crystal; space group; case; functional; result
BYScSbO7; Imma; for T = 300 K; ML-r²SCAN; 100 × κ_C/(κ_P + κ_C) 13.9
LaAlS3; P2_1/m; -; ML-r²SCAN; predicted direct-gap volume deformation potential a_V 1.83 eV
struvite-type KMgAsO4·6H2O; -; -; ML-r2SCAN+rVV10; electron effective mass for density of states calculations 0.54 m_0
Zn4WTa5; P4/mmm; -; ML-r²SCAN; single-crystal elastic constant C11 249 GPa